Calculated results with some random noise added

According to approximate HSE06, interstitial F beside substitutional Sn on the In sublattice in InGaZnO4 in P2/m (an ordered alloy) (remark: Sn_In–F_i(0) is lower with its parts further apart; Sn_In–F_i can rearrange into a lower defect; F_i can rearrange into a lower defect) has a binding energy for Sn_In(+1) + F_i(-1) → Sn_In–F_i(0) of 0.09 eV.
At the approximate HSE06 level, a nearest-neighbor pair of N at an O site and substitutional F on the O sublattice in α-Al2O3 shows an energy gain upon F_O(+1) + N_O(+1) → F_O–N_O(+2) of -0.11 eV.
At the approximate HSE06 level, Al on Si's site next to N on C's site in 3C-SiC (remark: Al_Si(0) may not be converged) shows a binding energy (positive if they attract) (between neutral defects) of 3.02 eV.
At the approximate HSE06 level, Fe on Ga's site next to Zr on Ga's site in beta-Ga2O3 in C2/m shows a neutral binding energy of 0.96 eV.
At the approximate HSE06 level, a complex of a Ga atom occupying an Al site and substitutional Mg on the Al sublattice in wurtzite AlN in P63mc shows a binding energy (attraction positive) for Ga_Al(0) + Mg_Al(-1) → Ga_Al–Mg_Al(-1) of 0.29 eV.
At the approximate HSE06 level, the nearest-neighbour pair of a vacancy left by a missing Zn atom and a vacancy on the Zn sublattice in wurtzite ZnO in P63mc (remark: the host may rearrange around v_Zn–v_Zn(-1)) shows a binding energy (positive if they attract) (v_Zn(-1) + v_Zn(0) → v_Zn–v_Zn(-1)) of 1.72 eV.
At the approximate HSE06 level, a complex of C on the O site and a N atom occupying an O site in monoclinic HfO2 in P21/c (remark: C_O–N_O(+7) may not be converged; the host may rearrange around C_O(+6); C_O(+6) may not be converged; a level of C_O–N_O may be missing) shows a binding energy of the pair in charge state +7 of 0.34 eV.
At the approximate HSE06 level, the W_In-Zr_In complex in bixbyite In2O3 shows a binding energy for E_F pinned at the conduction band's bottom of -0.6 eV.